Machine-learning estimates, not calculations

Calculations on R-3m B6P(10-11) on R-3 MgPdF6(01-12) with surrogate r2SCAN+rVV10 yield a work of separation per unit area of 2.9 J m-2.
Calculations on cubic GaAs(110) covered by cubic HfN(100) with surrogate r2SCAN+rVV10 (remark: this method failed a lab check: work of separation) yield a work of separation per unit area of 1.5 J m-2.